Machine-learning estimates, not calculations

monoclinic ZrO2 [P21/c], Al on Zr's site next to I on O's site by ML-predicted HSE06 => pair binding energy for neutral defects (isolated defects minus complex) 5.68 eV
C [Fd-3m], N on C's site next to Si on C's site by surrogate HSE06 => pair binding energy for (N_{C}-Si_{C})^× from N_{C}^× + Si_{C}^× (isolated defects minus complex) 1 eV
3C-SiC, silicon-site titanium complexed with carbon-site tellurium by ML-estimated HSE06 => pair binding energy for (Te_{C}-Ti_{Si})^•• from Te_{C}^•• + Ti_{Si}^× (isolated defects minus complex) 0.57 eV
2H-WSe2, tungsten-site silicon complexed with tungsten-site calcium by estimated HSE06 => pair binding energy for (Ca_{W}-Si_{W})^× from Ca_{W}^× + Si_{W}^× (isolated defects minus complex) 1.03 eV